Learned estimates of DFT results for real and hypothetical materials (not simulated directly):

We ran ML-HSE06 hybrid DFT on Zn7TeSe3S3 [Pmn21] and found that its estimated band gap is 2.5 eV. When CsAl(SeO4)2 [P-3] is calculated with ML-HSE06 hybrid DFT, the estimated band gap is 5.9 eV. We ran ML-HSE06 hybrid DFT on P4Pt3V [Pm] and found that its estimated band gap is 0.0 eV. When Be4FeO48P16Zn3 [P-1] is calculated with ML-HSE06 hybrid DFT, the estimated band gap is 3.8 eV. We ran ML-HSE06 hybrid DFT on CrCs2MoO6 [P21/m] and found that its estimated band gap is 3.4 eV. When BaMo4Nd2O16 [C2/c] is calculated with ML-HSE06 hybrid DFT (remark: 4f levels left out), the estimated band gap is 4.9 eV. We ran ML-HSE06 hybrid DFT on Ce4Co2N11NaSr2 [Cc] and found that its estimated band gap is 1.5 eV. When La4Ni3O4S2Se2Te [I-4m2] is calculated with ML-evGW0, the estimated band gap is 1.2 eV. We ran ML-HSE06 hybrid DFT on K2RbAsCl6 [Fm-3m] and found that its estimated band gap is 4.2 eV. When Cs2RbTi3Re3O18 [R-3] is calculated with ML-HSE06 hybrid DFT, the estimated band gap is 4.4 eV. When BiCu2Sc5 [I4/mcm] is calculated with ML-HSE06 hybrid DFT, the estimated band gap is 0.0 eV. When Br3Cs2In [C2/c] is calculated with ML-HSE06 hybrid DFT, the estimated band gap is 3.7 eV. When Ba2PdCrO6 [P-3m1] is calculated with ML-G0W0 with spin-orbit coupling, the estimated band gap is 2.2 eV. We ran ML-HSE06 hybrid DFT on BC7Se8Y16 [P-1] and found that its estimated band gap is 0.0 eV. We ran ML-HSE06 hybrid DFT on As4PdRb2S2Se6 [P-1] and found that its estimated band gap is 1.9 eV. When CaLaN [P4/nmm] is calculated with ML-HSE06 hybrid DFT, the estimated band gap is 0.0 eV.